# Values estimated by a neural network for known or invented materials (not calculations)

Q: What does an ML model of the study of a defect (r2SCAN+rVV10, against HSE06's band edges) give for hydrogen in an interstitial position (Hᵢ) in Au₃TaTe₄ (gold tantalum telluride) (P-43m) (remark: further charges may be stable)?
A: The formation energy of the defect with the Fermi level at mid-gap, under growth conditions that favour it is 1.4 eV.

Q: What does ML-r2SCAN give for a VAu₂ contact on 3C-SiC (001)?
A: The interfacial energy is 1.3 J/m2.

Task: estimate the ML-r2SCAN result for YAg2SbS4 (P2/m).
Answer: hole mass 0.28 mₑ

Task: estimate the ML-r2SCAN result for one gold and one vanadium atom with their lattice sites swapped in AuV₈ intermetallic (C2/m) (charge: 0).
Answer: close anti-site pair energy 0.2 eV

Task: estimate the ML-r2SCAN+rVV10 with HSE06 band edges result for ML BiOCl in contact with graphite (remark: this method failed a lab check).
Answer: Schottky barrier to the conduction band 0.0 eV

Task: estimate the ML-r2SCAN+U result for Ca₈PbMg₇F₃₂ (calcium lead magnesium fluoride) (R-3).
Answer: compression modulus 92 GPa

Q: What does ML-r2SCAN with HSE06 band edges give for a Ti₂In₅ contact on AlGaN₂ (000-1) (remark: this method failed a lab check)?
A: The Schottky barrier to the conduction band is 1.8 eV.

Q: What does ML-r2SCAN+rVV10 give for a stack of two RbS monolayers (remark: this method failed a lab check)?
A: The reversible work of separation per unit interface area is 0.26 J/m2.

Task: estimate the ML-r2SCAN result for the (111) surface of Li3Ca2SbO6 (C2/m).
Answer: ionization energy 4.9 eV

Q: What does ML-r2SCAN give for a (1 1 0) slab of ScCoSi₂ (scandium cobalt silicide) (Cmcm)?
A: The E_vac − E_F is 3.7 eV.

Task: estimate the ML model of a learned potential result for a-Ga₀.₈₆Y₀.₁₄O₁.₅.
Answer: volumetric mass density 4.4 g cm⁻³

Task: estimate the ML-HSE06 result for fluorine replacing selenium (F_Se) in Y₂MgSe₄ spinel (remark: further charges may be stable).
Answer: (+/0) charge transition level above the VBM 2.2 eV

Q: What does ML-r2SCAN+U give for TlLuFeF6 (P-1)?
A: The predicted bandgap is 3.1 eV.

Q: What does ML-r2SCAN give for the (111) surface of BaCaF4 (C2/c)?
A: The ionization energy is 7.7 eV.

Task: estimate the ML-r2SCAN result for K₂NbTaO₆ (potassium niobium tantalum oxide) (P-1).
Answer: hole mass 4 mₑ

Task: estimate the ML-r2SCAN with hybrid band edges, after melting in r2SCAN result for a-Zn₀.₆Mg₀.₄O deposited on Si (remark: this method failed a lab check).
Answer: conduction band offset (insulator minus the semiconductor) -0.3 eV